Task: estimate the ML-r²SCAN+rVV10 result for the P63/mmc PtSb(10-10)/P-62m TaN(11-20) interface (remark: this method failed a lab check).
Answer: work of separation 0.90 J/m²

Task: estimate the ML-r²SCAN+rVV10 result for the P2/c MgWO4(110)/Pm-3m KZnF3(110) interface (remark: this method failed a lab check).
Answer: work of separation 1.04 J/m²

Task: estimate the ML-r²SCAN+rVV10 result for the Pnma SnSe(100)/Fd-3m ZnCr2O4(100) interface (remark: this method failed a lab check).
Answer: work of separation 0.99 J/m²

Task: estimate the ML-r²SCAN+rVV10 result for the P-4m2 InGaP2(100) [zincblende (110)]/F-43m SiGe(110) interface (remark: this method failed a lab check).
Answer: work of separation 2.46 J/m²

Task: estimate the ML-r²SCAN+rVV10 result for Pbam Pb3O4(100) on F-43m SiGe(110) (remark: this method failed a lab check).
Answer: work of separation 2.42 J/m²

Task: estimate the ML-r²SCAN+rVV10 result for the Fm-3m Yb(111)/Fm-3m Cu(110) interface, coincidence cell 4 (remark: this method failed a lab check).
Answer: work of separation 2.70 J/m²

Task: estimate the ML-r²SCAN+rVV10 result for P-6m2 WN(0001) on I4/m Hf5Te4(110) (remark: this method failed a lab check).
Answer: work of separation 2.86 J/m²

Task: estimate the ML-r²SCAN+rVV10 result for Fd-3m YRh2(111) on I4/mmm WSi2(110) (remark: this method failed a lab check).
Answer: work of separation 3.73 J/m²

Q: What does ML-r²SCAN+rVV10 give for the P42/mnm GeO2(110)/Fm-3m Mg2Si(110) interface (remark: this method failed a lab check)?
A: The work of separation is 1.61 J/m².

Task: estimate the ML-r²SCAN+rVV10 result for the Fm-3m Ag(100)/P4/mmm MnAl(001) interface (remark: this method failed a lab check).
Answer: work of separation 2.50 J/m²

Q: What does ML-r²SCAN+rVV10 give for the I4/mmm La2O2Te(101)/Pm-3m CsCl(110) interface (remark: this method failed a lab check)?
A: The work of separation is 0.52 J/m².

Q: What does ML-r²SCAN+rVV10 give for R-3 CaPtF6(11-20) on Fd-3m Si(110), fit 4 (remark: this method failed a lab check)?
A: The work of separation is 3.17 J/m².

Q: What does ML-r²SCAN+rVV10 give for the P63/mmc Sr(10-11)/I4/mmm Ba2ZrS4(001) interface (remark: this method failed a lab check)?
A: The work of separation is 0.92 J/m².

Task: estimate the ML-r²SCAN+rVV10 result for the I-4 ZnIn2Se4(100)/I41/amd BaCu2O2(101) interface (remark: this method failed a lab check).
Answer: work of separation 0.59 J/m²

Q: What does ML-r²SCAN+rVV10 give for the Fm-3m Xe(110)/R-3m Sb2Te3(0001) interface (remark: this method failed a lab check)?
A: The work of separation is 0.15 J/m².

Task: estimate the ML-r²SCAN+rVV10 result for the Fm-3m PbS(110)/I4/mmm Nd2O2Te(103) interface (remark: this method failed a lab check).
Answer: work of separation 0.74 J/m²

Task: estimate the ML-r²SCAN+rVV10 result for the Imm2 Cu2GeTe3(101)/Fm-3m PbTe(100) interface (remark: this method failed a lab check).
Answer: work of separation 0.51 J/m²

Task: estimate the ML-r²SCAN+rVV10 result for the Pm-3m ScAl3(100)/P4/mmm FePt(101) interface (remark: this method failed a lab check).
Answer: work of separation 3.71 J/m²

Q: What does ML-r²SCAN+rVV10 give for the Fm-3m Ag(110)/P-3m1 HfS2(0001) interface (remark: this method failed a lab check)?
A: The work of separation is 0.81 J/m².

Q: What does ML-r²SCAN+rVV10 give for P42/mnm ZnF2(101) on P21/c HfO2(10-1) (remark: this method failed a lab check)?
A: The work of separation is 1.69 J/m².

Q: What does ML-r²SCAN+rVV10 give for the C2/m Ti8Se3(20-1)/Fm-3m Ni(100) interface, coincidence cell 2 (remark: this method failed a lab check)?
A: The work of separation is 4.25 J/m².

Task: estimate the ML-r²SCAN+rVV10 result for the Pm-3m VRh3(110)/P213 CoSi(110) interface (remark: this method failed a lab check).
Answer: work of separation 4.63 J/m²

Q: What does ML-r²SCAN+rVV10 give for the C2/m HgCdO2(010)/Fm-3m MgO(100) interface (remark: this method failed a lab check)?
A: The work of separation is 0.77 J/m².

Q: What does ML-r²SCAN+rVV10 give for I-42m Cu2ZnGeSe4(001) on P-3m1 ZrS2(0001) (remark: this method failed a lab check)?
A: The work of separation is 0.48 J/m².